Please note that all values here are machine-learned estimates of the indicated method's results, not actual calculations or measurements. Some random noise has been added.

The predicted relaxed adhesion energy (work per area to split the interface, minimized over which surface keeps the impurity) for Ag(111) deposited over 2.3 atoms of Si per square nanometre on sinoite-structured Si2N2O(010) (remark: this method failed its lab check), using surrogate r2SCAN+rVV10, is about 1.7 J/m2.
Within surrogate r2SCAN+rVV10, the relaxed separation energy per unit area for the interface between Ir(001) and antifluorite-structured Na2O(111) containing an amount of H equivalent to 0.80 ML (remark: this method failed a lab check: a work of adhesion's change between two substrates) comes to 0.8 J/m2.
Note on interstitial C at the buried interface of Pd5In3 (relaxed from COD 1539292)-covered Si(111) (remark: an idealized interface): segregation energy (negative when the best interface site is more stable than a site inside the semiconductor) with surrogate DFT (r2SCAN) is -2.2 eV.
Note on interstitial S next to interstitial Ta in diamond-cubic Ge (Fd-3m): E_b (positive means attraction) for neutral pair from neutral constituents with surrogate hybrid DFT (HSE06) is 0.83 eV.
For the complex binding energy (neutral pair from neutral constituents, energy released on pairing) of Cd on Ge's site next to Nb on Si's site in zinc-blende SiGe (F-43m, an ordered alloy), surrogate hybrid DFT (HSE06) yields 1.2 eV.
Property: binding energy (isolated defects minus complex) for neutral pair from neutral constituents; system: the (Co_Al–H_As) defect complex in AlAs; surrogate hybrid DFT (HSE06) value: 0.50 eV.
As for a lithium–nickel defect pair (Li_i–Ni_Ge) in zinc-blende Si0.5Ge0.5 (an ordered alloy), the association energy for neutral pair from neutral constituents (> 0 is attractive) with surrogate hybrid DFT (HSE06) comes out at 1.4 eV.
The surrogate hybrid DFT (HSE06) value of the complex binding energy for neutral defects (energy released on pairing) for a pair made of the Na interstitial and the O interstitial (Na_i–O_i) in zinc-blende Si0.5Ge0.5 (ordered alloy structure) is 0.9 eV.
With exchange and correlation described by surrogate hybrid DFT (HSE06), the binding energy (neutral defects, > 0 is attractive) for a nearest-neighbor Mn(i)–V(Zn) pair in cubic zinc selenide is about 4.8 eV.
[surrogate hybrid DFT (HSE06)] The E$_b$ for neutral pair from neutral constituents (positive means attraction) for the complex formed by tantalum in an interstitial position and nitrogen in an interstitial position in Si is 2.4 eV.
Modelling the (Re_{Mg}–V_{O}) defect complex in magnesium oxide with surrogate hybrid DFT (HSE06), one finds that the binding energy of the complex (energy cost of separating the pair) for neutral pair from neutral constituents is about 1.7 eV.
For reference, the surrogate hybrid DFT (HSE06) Eb (isolated defects minus complex) for neutral pair from neutral constituents for germanium on a lattice site neighboring interstitial manganese (Ge_{Si}–Mn_{i}) in Si is about 0.2 eV.
Note on the Ni interstitial at the junction of Ti and Ge(001) (remark: an idealized interface): segregation energy (best interface site versus semiconductor bulk, negative values favour pile-up) with surrogate DFT (r2SCAN) is about -2.7 eV.
